Estimated by a model fitted to DFT

Crystal & Method & Remark & Work of separation W$_{sep}$ [J/m2] \\
\hline
Os(10$\bar{1}$1) on a PtSe$_{2}$(0001) substrate & ML-predicted r2SCAN+rVV10 & - & 2 \\
P6322 Ni3N(11-21) on Pm-3m CoAl(110) & ML-predicted r2SCAN+rVV10 & - & 3.8 \\
PaN(100) on a BaAg$_{5}$(10$\bar{1}$0) substrate & ML-predicted r2SCAN+rVV10 & - & 1.9 \\
Cu(001) on O-ended PdCoO2(0001) (delafossite structure) & ML-predicted r2SCAN+rVV10 & this method has passed no lab check, and failed one on pairs that react & 3.4 \\
TiTe$_{2}$(0001) on a TeO$_{2}$(101) substrate & ML-predicted r2SCAN+rVV10 & this method failed a lab check: work of separation & 0.2 \\
Fm-3m ErSb(100) on P4/mmm FePt(001) & ML-predicted r2SCAN+rVV10 & - & 2.7 \\
V(110) on Mo-ended Mo2B(001) (CuAl2 structure) & ML-predicted r2SCAN+rVV10 & this method has passed no lab check, and failed one on pairs that react & 5.6 \\
P-421c Pd4S(100) on F-43m CuCl(110) & ML-predicted r2SCAN+rVV10 & this method failed a lab check: work of separation & 1.3 \\
Nb(110)/Al-terminated LiAlO$_{2}$(101) (γ-LiAlO2 type) interface & ML-predicted r2SCAN+rVV10 & this method failed a lab check: a work of adhesion's change between two substrates & 2.1 \\
DyH$_{2}$(110) on a Rb$_{2}$PtC$_{2}$(11$\bar{2}$0) substrate & ML-predicted r2SCAN+rVV10 & this method failed a lab check: work of separation & 0.9 \\
Ir(001)/BaF$_{2}$(111) (fluorite type) interface & ML-predicted r2SCAN+rVV10 & this method failed a lab check: a work of adhesion's change between two substrates & 0.7 \\
LaNi$_{2}$(100) on a HfSi$_{2}$(001) substrate & ML-predicted r2SCAN+rVV10 & - & 3.1 \\
AgScO$_{2}$(01$\bar{1}$2) on a TaON(11$\bar{1}$) substrate & ML-predicted r2SCAN+rVV10 & - & 1.7 \\
P-3m1 Sb2Te(0001) on I4/mcm TlInTe2(100) & ML-predicted r2SCAN+rVV10 & this method failed a lab check: work of separation & 0.3 \\
hexagonal NbN(10$\bar{1}$1) on a SnSe(100) (Pnma) substrate & ML-predicted r2SCAN+rVV10 & this method failed a lab check: work of separation & 2 \\
NbSi$_{2}$(10$\bar{1}$0) on a TmIn$_{3}$(110) substrate & ML-predicted r2SCAN+rVV10 & - & 2.6 \\
Fm-3m CoSi2(111) on R-3m CdCl2(0001) & ML-predicted r2SCAN+rVV10 & this method failed a lab check: work of separation & 0.3 \\
Fd-3m LuRh2(111) on Fm-3m Ca(111) & ML-predicted r2SCAN+rVV10 & - & 2.8 \\
Cmcm TiSi2(001) on P4/nmm HfSiS(001) & ML-predicted r2SCAN+rVV10 & - & 0.8 \\
Cd(0001) on an Os(10$\bar{1}$1) substrate & ML-predicted r2SCAN+rVV10 & - & 3 \\
ZrRu(100) on a Ru$_{5}$Si$_{3}$(100) substrate & ML-predicted r2SCAN+rVV10 & - & 5.2 \\
Tl(0001)/TiSi(001) (FeB type) interface & ML-predicted r2SCAN+rVV10 & this method has passed no lab check, and failed one on pairs that react & 1.3 \\
Cmcm CaTi2O4(010) on I4/mcm Ta2Si(101) & ML-predicted r2SCAN+rVV10 & - & 2.5 \\
Pnna GeAsSe(001) on R-3c InF3(10-14) & ML-predicted r2SCAN+rVV10 & - & 0.4 \\